formula  symmetry  theory  elastic constant (C66) [GPa]
Sc2IrPt  P4/mmm  ML-r²SCAN  60.5
Mg8SiZn2  C2/m  ML-r²SCAN  25.1
PbF3  Pmmn  ML-r²SCAN  19.7
La3B2N5  P21/c  ML-r²SCAN  68.0
Zr4NiCuP2  Pm  ML-r²SCAN  104.1
ZrGaRh2Ca  P4/nmm  ML-r²SCAN  56.1
Ag2NbV3(PO4)6  P1  ML-r²SCAN+U  43.3
Fe3Si2Ag6GeTe8S4  I-42m  ML-r²SCAN+rVV10  21.1
AlMg4Y2Si3  P-4m2  ML-r²SCAN  46.7
Ca2SiS4  P21  ML-r²SCAN+rVV10  21.1
CaMo2O10As2  C2/c  ML-r²SCAN+U  32.5
Ga4PtPd3Sr2  P-4m2  ML-r²SCAN  4.2
Nb3ScGe2  P4/mmm  ML-r²SCAN  116.4
SnMgAg2S4  Pc  ML-r²SCAN+rVV10 and r²SCAN  15.8
LaTeO4I  C2/m  ML-r²SCAN  5.1
Bi2V3S  Immm  ML-r²SCAN  37.3